Estimates, from a fitted model

# ML-estimated electrical resistivity [microhm-centimetres]; ML-estimated volume per atom [Å³]; ML-estimated formation enthalpy [eV per atom]
MgScPt 32.2, 18.7, -0.9
TaCuGe2 45.1, 15.3, -0.24
ScAu2Sb 32.0, 19.6, -0.62
ErNiSn2 40.6, 21, -0.60
Ca5MnGe3 187, 26, -0.62
ErCr2B2 52, 12.1, -0.43
La0.97Y0.03CoAsO 288, 17.4, -2.0
Mn15P2 190, 12.2, -0.24
NaGaGe 344, 22, -0.22
RhNi2Ga2C [I4/mmm] 46.2, 11.8, -0.30
YFe2Ge2C 182, 14.2, -0.41
V2Ni 118, 12.8, -0.12
TaPPd 158, 14.5, -0.71
YSnNi2 79, 16.9, -0.56
Ni3TlN 75, 12.1, -0.03
LuRh2Pb 21.3, 17.8, -0.68
KMn2As2 298, 23, -0.50
YBe13Pt3 42.2, 10.3, -0.48
BaCo2Ge9 80, 18.6, -0.24
BaSi12Pt4 93, 16.8, -0.45
Ti0.86Ta0.14 [P6/mmm] 64, 17.5, -0.02